Surrogate-model predictions

monoclinic HfO2 in P21/c, B on Hf's site next to Nb on Hf's site by surrogate HSE06 (remark: shallow levels aren't counted) → transition level for +1/0 relative to the VBM 0.76 eV
SiC, Si-site Cl with an adjacent Si vacancy [0], 4H by ML-r2SCAN → migration barrier 4.91 eV